According to ML-r2SCAN, quasi-harmonic to first order, InBi₃ (I4̄2d, No. 122) has a mean linear thermal expansion coefficient at room temperature from r2SCAN of 14.2 ×10⁻⁶ K⁻¹.
According to ML-DFT-r2SCAN, Y₄HfGeO₁₀ (P4₂/mcm, No. 132) has a direction-averaged coefficient of linear thermal expansion (CLTE) at room temperature of 7.6 ×10⁻⁶ K⁻¹.
At the ML-r2SCAN+rVV10 level, CuMg₂AsSb₂ (Cmc2₁, No. 36) shows a direction-averaged coefficient of linear thermal expansion (CLTE) at room temperature of 12.4 ×10⁻⁶ K⁻¹.
At the ML-r2SCAN, quasi-harmonic to first order level, Ba₂SnOF₆ (Cc, No. 9) shows a mean linear thermal expansion coefficient at room temperature from r2SCAN of 19.1 ×10⁻⁶ K⁻¹.
At the ML-DFT-r2SCAN level, Mg₄CdS₅ (I4̄m2, No. 119) shows a direction-averaged coefficient of linear thermal expansion (CLTE) at room temperature of 4.9 ×10⁻⁶ K⁻¹.
At the ML-DFT-r2SCAN level, ZrRu₂ (Cmcm, No. 63) shows a direction-averaged coefficient of linear thermal expansion (CLTE) at room temperature of 7.3 ×10⁻⁶ K⁻¹.
According to ML-r2SCAN, quasi-harmonic to first order, AgTi2O5 (C2) has a mean linear thermal expansion coefficient at room temperature from r2SCAN of 6.6 ×10⁻⁶ K⁻¹.
At the ML-DFT-r2SCAN level, pentamolybdenum trisilicide (Mo₅Si₃) (I4/mcm, No. 140) shows a direction-averaged coefficient of linear thermal expansion (CLTE) at room temperature of 6.6 ×10⁻⁶ K⁻¹.
At the ML-r2SCAN, quasi-harmonic to first order level, Zr₅Au₄Al (P4/mmm, No. 123) shows a mean linear thermal expansion coefficient at room temperature from r2SCAN of 10.8 ×10⁻⁶ K⁻¹.
According to ML-r2SCAN, quasi-harmonic to first order, Fe₅Hg₃B₁₀Cl₂ (P3m1, No. 156) has a mean linear thermal expansion coefficient at room temperature from r2SCAN of 10.9 ×10⁻⁶ K⁻¹.
According to ML-DFT-r2SCAN, AgCu₂AsS₄ (Pmn2₁, No. 31) has a direction-averaged coefficient of linear thermal expansion (CLTE) at room temperature of 12.5 ×10⁻⁶ K⁻¹.
According to ML-r2SCAN, quasi-harmonic to first order, CuNiAs₄O₁₂ (C2, No. 5) has a mean linear thermal expansion coefficient at room temperature from r2SCAN of 5.9 ×10⁻⁶ K⁻¹.
According to ML-r2SCAN+rVV10, quasi-harmonic to first order, CsCuSb₄ (P2₁2₁2₁, No. 19) has a mean linear thermal expansion coefficient at room temperature from r2SCAN of 19.2 ×10⁻⁶ K⁻¹.
At the ML-DFT-r2SCAN level, Cd₂ZrO₄ (I4/mmm, No. 139) shows a direction-averaged coefficient of linear thermal expansion (CLTE) at room temperature of 7.7 ×10⁻⁶ K⁻¹.
According to ML-r2SCAN, quasi-harmonic to first order, V₃Cr₃Ir₂ (Ia3̄d, No. 230) has a mean linear thermal expansion coefficient at room temperature from r2SCAN of 8.2 ×10⁻⁶ K⁻¹.
According to ML-r2SCAN, quasi-harmonic to first order, Fe₃GaGe₂ (P6/mmm, No. 191) has a mean linear thermal expansion coefficient at room temperature from r2SCAN of 11.0 ×10⁻⁶ K⁻¹.
At the ML-r2SCAN, quasi-harmonic to first order level, TiFeB (Cmcm, No. 63) shows a mean linear thermal expansion coefficient at room temperature from r2SCAN of 6.9 ×10⁻⁶ K⁻¹.
According to ML-DFT-r2SCAN, CaCoNiP₂ (Cm, No. 8) has a direction-averaged coefficient of linear thermal expansion (CLTE) at room temperature of 12.6 ×10⁻⁶ K⁻¹.
According to ML-r2SCAN, quasi-harmonic to first order, C₆H₄N₂O₇U (R3̄m, No. 166) has a mean linear thermal expansion coefficient at room temperature from r2SCAN of 14.7 ×10⁻⁶ K⁻¹.
According to ML-r2SCAN, quasi-harmonic to first order, TiNb₂H₂ (P4/mbm, No. 127) has a mean linear thermal expansion coefficient at room temperature from r2SCAN of 6.8 ×10⁻⁶ K⁻¹.
According to ML-r2SCAN, quasi-harmonic to first order, FeGa4Al (I4/mcm) has a mean linear thermal expansion coefficient at room temperature from r2SCAN of 17.3 ×10⁻⁶ K⁻¹.
According to ML-r2SCAN+rVV10, quasi-harmonic to first order, Si₆AsP₂SeN₂ (Ibca, No. 73) has a mean linear thermal expansion coefficient at room temperature from r2SCAN of 6.3 ×10⁻⁶ K⁻¹.
At the ML-r2SCAN, quasi-harmonic to first order level, magnesium cobaltite (MgCo₂O₄) (P2/m, No. 10) shows a mean linear thermal expansion coefficient at room temperature from r2SCAN of 7.9 ×10⁻⁶ K⁻¹.
At the ML-r2SCAN, quasi-harmonic to first order level, Y₅TiN₇ (P2/m, No. 10) shows a mean linear thermal expansion coefficient at room temperature from r2SCAN of 9.3 ×10⁻⁶ K⁻¹.
According to ML-DFT-r2SCAN, CdCa₃O₄ (Pmn2₁, No. 31) has a direction-averaged coefficient of linear thermal expansion (CLTE) at room temperature of 6.2 ×10⁻⁶ K⁻¹.
According to ML-DFT-r2SCAN, MnIn₂O₄ (C2/c, No. 15) has a direction-averaged coefficient of linear thermal expansion (CLTE) at room temperature of 7.2 ×10⁻⁶ K⁻¹.
According to ML-r2SCAN, quasi-harmonic to first order, calcium scandate (CaSc₂O₄) (P2/m, No. 10) has a mean linear thermal expansion coefficient at room temperature from r2SCAN of 9.7 ×10⁻⁶ K⁻¹.
According to ML-r2SCAN, quasi-harmonic to first order, titanium monosilicide (TiSi) (Pnma, No. 62) has a mean linear thermal expansion coefficient at room temperature from r2SCAN of 8.1 ×10⁻⁶ K⁻¹.
At the ML-DFT-r2SCAN level, Mg2GeO4 (Pnma) shows a direction-averaged coefficient of linear thermal expansion (CLTE) at room temperature of 9.8 ×10⁻⁶ K⁻¹.
At the ML-r2SCAN, quasi-harmonic to first order level, MnRuO₄ (P2₁/c, No. 14) shows a mean linear thermal expansion coefficient at room temperature from r2SCAN of 4.9 ×10⁻⁶ K⁻¹.
According to ML-r2SCAN, quasi-harmonic to first order, Lu3Au3Sb4 (I-43d) has a mean linear thermal expansion coefficient at room temperature from r2SCAN of 14.1 ×10⁻⁶ K⁻¹.
At the ML-DFT-r2SCAN level, Sc2V3Ge4 (Pnma) shows a direction-averaged coefficient of linear thermal expansion (CLTE) at room temperature of 10.1 ×10⁻⁶ K⁻¹.